Read every value below as a machine-learned estimate of what the stated method would give, not as a calculation or measurement. Some random noise has been added.

The table lists the ML-HSE06 neutral-pair binding energy for Ta on the Ga sublattice next to the W_Ga substitutional defect in GaSb as 0.4 eV.
Note that the ML-HSE06 interstitial trapping energy for one B atom in an interstitial position attached to the Mg2V complex in Si (Fd-3m) (remark: all defects neutral) is 4.0 eV.
Question: For Sn on a host lattice site at the boundary between SiGe(110) and a film of VPt (remark: an idealized interface), what is the segregation energy (final minus initial energy as the dopant leaves the semiconductor interior for the best interface site) in ML-r2SCAN? Answer: -0.39 eV.
Method: ML-HSE06; property: neutral complex binding energy; structure: a pair of adjacent defects in zinc-blende GaSb comprising an interstitial Ag atom and Si occupying one Sb site; value: 0.59 eV.
Within ML-HSE06, the interstitial detachment energy (cost of moving the added interstitial far from the cluster, all species neutral) for a single Cu interstitial bound to the PV cluster in germanium comes to about 3.74 eV.
